Estimates from a network trained on simulations for materials that may not exist (not simulated directly):

Q: What does ML-r2SCAN meta-GGA give for the LaSmH₂F₄(511) surface in Pa3̄ (remark: 4f levels left out)?
A: The ionization potential is 6.27 eV.

Q: What does ML-r2SCAN meta-GGA give for V and Cr on each other's sites in FeCrV₂O₈ in C2/m (charge: 0)?
A: The energy to exchange two nearby atoms is 0.66 eV.

Q: What does ML-r2SCAN meta-GGA give for P₃Mg₃CuAuZn in P3m1?
A: The plasma frequency is 3.30 eV.

Q: What does ML-r²SCAN+rVV10 give for Ac2GeBr2 in P-3m1?
A: The mean lattice thermal conductivity with one isotope of each element at 300 K by the Boltzmann equation in r2SCAN is 3.17 W/(m K).

Task: estimate the ML-r2SCAN meta-GGA result for La₃PtAg₂ in P4/mmm.
Answer: predicted band gap 0.00 eV

Q: What does ML-r²SCAN with HSE06 band edges give for silver-site strontium in CaAgScS₃ in P2₁/m (remark: further charges may be stable)?
A: The transition level above valence band (+1/0) is 1.50 eV.

Q: What does ML-r²SCAN+rVV10 give for La₂SnGe₂ in Cmmm?
A: The formation energy is -0.84 eV per atom.

Task: estimate the ML-r²SCAN with HSE06's shift result for 70.5Nb₂O₅–20In₂O₃–9.5WO₃ glass (mol%) (remark: a learned potential made the glass; this method failed a lab check).
Answer: predicted Tauc gap 4.12 eV

Task: estimate the ML-r²SCAN+rVV10 result for Hf₀.₆₈Al₀.₁₆Y₀.₁₆O₀.₇₃₆N₀.₇₃₆ glass (remark: a learned potential made the glass).
Answer: density 8.36 g/cm³

Task: estimate the ML-r²SCAN+rVV10 result for an orthorhombic molybdenum diphosphide (010)/hexagonal molybdenum disulfide (0001) junction (remark: this method failed a lab check).
Answer: work of separation 0.32 J/m²

Task: estimate the ML-DD-RSH-CAM result for strontium-site lithium in SrGa₂S₄ in P6₃mc (remark: further charges may be stable).
Answer: transition level above valence band (+1/0) 0.62 eV

Task: estimate the ML-r²SCAN+rVV10 result for LiGaBH₅ in P2₁/m.
Answer: hole mass 1.40 m_e

Task: estimate the ML-r²SCAN+rVV10 result for Ge₁₄S₅₇Se₂₉ glass (remark: a learned potential made the glass).
Answer: formation energy -0.04 eV/atom

Task: estimate the ML-r²SCAN+rVV10 with HSE06 band edges result for an anti-ThCr2Si2-type Gd₂BiO₂(001) contact to hexagonal sodium arsenide (0001) (remark: this method failed a lab check; 4f levels left out).
Answer: electron barrier -0.26 eV

Q: What does ML-r²SCAN+rVV10 with HSE06 band edges give for 1L zirconium trisulfide on a titanium(0001) electrode (remark: this method failed a lab check)?
A: The electron barrier is 0.06 eV.

Q: What does ML-HSE06 + spin-orbit coupling give for a HgSTe (Te fraction 0.6875)/InGaAs (In fraction 0.625) heterostructure (substrate: GaSb(001)) (remark: this method failed a lab check)?
A: The hole barrier from the first layer into the second is 0.17 eV.